Estimates for ideal, clean interfaces

R-3m SrCN2(01-12) on I-42d CuGaSe2(110) was studied in ML-predicted r²SCAN+rVV10, where its work per unit area to separate the interface into two free surfaces equals 0.91 J/m2.